Machine-learning estimates, not calculations

surrogate r²SCAN+rVV10 gives P63/mmc Pt2Si3(0001) on R3m InSe(0001) (remark: this method failed a lab check: work of separation) an ideal work of separation (W_sep) of 0.8 J m⁻².
surrogate r²SCAN+rVV10 predicts that C2/m Pt3Si(11-1) on Pnma SnSe(100) (remark: this method failed a lab check: work of separation) has an ideal work of separation (W_sep) of 1.3 J m⁻².
surrogate r²SCAN+rVV10 predicts that Im-3m iron (100) deposited on Fm-3m palladium (111) has an ideal work of separation (W_sep) of 4.2 J m⁻².
surrogate r²SCAN+rVV10 gives Cmcm TiSi2(010) on Pm-3m CsPbF3(100) (remark: this method failed a lab check: work of separation) an ideal work of separation (W_sep) of 1.5 J m⁻².
surrogate r²SCAN+rVV10 predicts that P213 CoSi(110) on P-4m2 InGaSb2(001) [zincblende (100)] (remark: this method failed a lab check: work of separation) has an ideal work of separation (W_sep) of 1.3 J m⁻².
surrogate r²SCAN+rVV10 predicts that MnP-type nickel germanide (210) covered by molybdenum (110) (remark: this method has passed no lab check, and failed one on pairs that react) has a separation work of 3.5 J m⁻².
surrogate r²SCAN+rVV10 gives I-42d MgSiAs2(001) on Ibam SiSe2(110) an ideal work of separation (W_sep) of 0.3 J m⁻².
surrogate r²SCAN+rVV10 gives cubic perovskite-type potassium magnesium fluoride (110) covered by lead (001) (remark: this method failed a lab check: a work of adhesion's change between two substrates) a separation work of 0.3 J m⁻².
surrogate r²SCAN+rVV10 predicts that P-3m1 PtTe2(0001) on Pm-3m KZnF3(100) (remark: this method failed a lab check: work of separation) has an ideal work of separation (W_sep) of 0.4 J m⁻².
surrogate r²SCAN+rVV10 predicts that Fm-3m Pt(110) on Fm-3m Al(100) has an ideal work of separation (W_sep) of 5.3 J m⁻².
surrogate r²SCAN+rVV10 predicts that scheelite-type calcium molybdate (001) covered by niobium (110) (remark: this method failed a lab check: a work of adhesion's change between two substrates) has a separation work of 2 J m⁻².
surrogate r²SCAN+rVV10 predicts that P4/mmm MnPd (101) deposited on Fm-3m lithium selenide (111) (remark: this method failed a lab check: work of separation) has an ideal work of separation (W_sep) of 1 J m⁻².
surrogate r²SCAN+rVV10 gives I4/mmm WSi2(001) on Pm-3n V3Si(110) an ideal work of separation (W_sep) of 5 J m⁻².
surrogate r²SCAN+rVV10 gives Fd-3m MgCu2 (111) deposited on Cmcm titanium disilicide (010) an ideal work of separation (W_sep) of 3.2 J m⁻².
surrogate r²SCAN+rVV10 predicts that I41/a calcium molybdate (001) deposited on R-3m uranyl fluoride (0001) has an ideal work of separation (W_sep) of 0.3 J m⁻².
surrogate r²SCAN+rVV10 predicts that F-43m gallium arsenide (110) deposited on Pnma calcium hydride (011) has an ideal work of separation (W_sep) of 1.1 J m⁻².